Estimates, from a fitted model

For each compound: ML-estimated bulk modulus K [GPa]; ML-estimated shear modulus [gigapascals]; ML-estimated melting point [K]; ML-estimated Knoop hardness [GPa]; ML-estimated volume per atom [Å³/atom]
C2B3 (P63/mmc): 180, 151, 2200, 26.8, 7.97
Hf3N: 160, 79, 2500, 8.1, 17.15
Fe2Sn9Sr: 62, 32.2, 880, 2.79, 23.4
MnNiFeAl (Im-3m): 140, 72, 1500, 4.97, 12.30
Cr2GeO4: 130, 70, 1700, 10.8, 11.15
PbCuS3 (Pm-3m): 46, 18.7, 880, 1.77, 21.4
Ta0.14W0.86Si: 250, 160, 2400, 12.7, 14.10
Co5C12O12: 33, 17.4, 900, 4.68, 15.52
K3PrTm3CrO9: 110, 56, 2000, 6.8, 15.05
Nb14Te5: 180, 89, 2100, 6.4, 18.20
FeBrO: 33, 18.7, 1000, 3.24, 18.41
Ca2YCu4O8: 120, 51, 1600, 6.5, 11.92
SiZn2 (P63/mmc): 77, 46.4, 940, 5.5, 17.18
Ce0.85Ca0.15: 18, 11.6, 810, 0.338, 36.6
BeIn2SnN4: 150, 79, 1700, 10.4, 12.98
K2S3Ti: 27, 13.7, 1100, 1.49, 26.1
Zr2Ti4O: 130, 59, 1700, 5.5, 16.88
Rh0.94Co0.06I3: 20, 11.5, 740, 1.52, 32.7
Cd0.3958Mg0.5936Bi0.0222Se0.9884: 50, 15.4, 1400, 1.43, 26.9
Sr4Ge2O7(OH)2: 69, 36.2, 1600, 4.85, 13.90
LaCo0.2Ni0.8O3: 160, 62, 1800, 8.2, 11.50
Li1.6Cu0.4O: 75, 47.1, 1300, 3.93, 9.51
K2Se2O7: 21, 11.1, 660, 1.08, 16.56
magnesium zirconate (MgZrO3): 160, 93, 2300, 10.8, 11.21
Ti2Tl2C (P63/mmc): 100, 52, 1600, 2.82, 17.15
Mo0.68Zr0.32C: 290, 168, 2800, 19.2, 10.99
Ca5MnSn3: 44, 27.0, 1400, 2.44, 28.7
PdBrO: 37, 16.0, 800, 2.66, 19.31
CsSrPO4: 53, 26.9, 1600, 3.08, 16.22
Sc2CdC: 90, 45.6, 1700, 3.83, 17.93
K18Li4Zn5Sn8: 16, 8.1, 790, 1.12, 35.9
TiAsO4: 78, 49.6, 1300, 7.1, 12.00